Estimated by a model fitted to DFT

When R-3m KBiS2(10-14) on Immm Sr2PdO3(001) is calculated with ML-r²SCAN+rVV10, the work of separation is 0.7 J/m².

We ran ML-r²SCAN+rVV10 on F-43m BeTe (100) on top of Fm-3m CaTe (100) and found that its work of separation is 0.5 J/m².

We ran ML-r²SCAN+rVV10 on Pm-3m LaZn (100) on top of P6_3/mmc Sm (0001) and found that its work of separation is 2.1 J/m².

When Pm-3m TbMg(110) on Fm-3m ScN(100) is calculated with ML-r²SCAN+rVV10 (remark: this method failed a lab check: work of separation), the work of separation is 1.6 J/m².

We ran ML-r²SCAN+rVV10 on P6_3/mmc Ti2GaN (0001) on top of R-3c Ga2O3 (0001) (remark: this method failed a lab check: work of separation) and found that its work of separation is 3.4 J/m².

We ran ML-r²SCAN+rVV10 on Pm-3m PbTiO3(100) on P4/nmm WO3(001) and found that its work of separation is 0.7 J/m².

When Im-3m Nb (111) on top of P6_3/mmc MoTe2 (0001) is calculated with ML-r²SCAN+rVV10 (remark: this method failed a lab check: work of separation), the work of separation is 1.3 J/m².

We ran ML-r²SCAN+rVV10 on Cmcm SrSn (111) on top of P6_3/mcm Hf5Ge3 (10-10) and found that its work of separation is 2.1 J/m².

When Hf (0001) on top of baddeleyite-type ZrO2 (−111) is calculated with ML-r²SCAN+rVV10 (remark: this method failed a lab check: a work of adhesion's change between two substrates), the work of separation is 2.4 J/m².

We ran ML-r²SCAN+rVV10 on R-3m Ti5Al2C3 (0001) on top of Fm-3m TbAs (100) and found that its work of separation is 2.5 J/m².

We ran ML-r²SCAN+rVV10 on Pnma ZrPtGe (100) on top of Pnma CoB (210) and found that its work of separation is 4.2 J/m².

When Pm-3m HoMg (100) on top of Fd-3m LaRh2 (100) is calculated with ML-r²SCAN+rVV10, the work of separation is 3.3 J/m².